Estimated by a model fitted to DFT

P63/mmc TaS2(0001) on P21/m HfTe3(001) / surrogate r2SCAN+rVV10 / work of interfacial separation 0.3 J m⁻²
orthorhombic CuTe(001)/rhombohedral YOF(0001) junction / surrogate r2SCAN+rVV10 (remark: this method failed a lab check: work of separation) / work of interfacial separation 0.3 J m⁻²
trigonal Sb₂Te(0001)/cubic Laves phase LuIr₂(100) junction / surrogate r2SCAN+rVV10 / work of interfacial separation 2.2 J m⁻²
ZrSiO₄(101) (zircon structure) covered by Au(111) / surrogate r2SCAN+rVV10 (remark: this method failed a lab check: a work of adhesion's change between two substrates) / work of separation (WoS) 0.9 J m⁻²
cubic YH₂(111)/orthorhombic Cu₂GeTe₃(101) junction / surrogate r2SCAN+rVV10 / work of interfacial separation 1.3 J m⁻²
rhombohedral Ga₂O₃(0001)/orthorhombic ScAlO₃(110) junction / surrogate r2SCAN+rVV10 / work of interfacial separation 2.1 J m⁻²
hexagonal Be(0001)/tetragonal TiGa₃(001) junction / surrogate r2SCAN+rVV10 / work of interfacial separation 3.2 J m⁻²
tetragonal SnO₂(100)/orthorhombic perovskite NdScO₃(001) junction / surrogate r2SCAN+rVV10 / work of interfacial separation 2.5 J m⁻²